Properties predicted by machine learning for known or invented materials (not first-principles results)

ML-r2SCAN+rVV10 predicts that non-crystalline 43.8GeO2·18.3In2O3·26SnO2·11.8ZnO (remark: a learned potential made the glass) has a Young's modulus of 97 GPa.
ML-r2SCAN+rVV10 with HSE06 band edges predicts that Fm-3m Au(111) on P42/mbc SeO2(100) (remark: this method failed a lab check) has an electron barrier of 0.82 eV.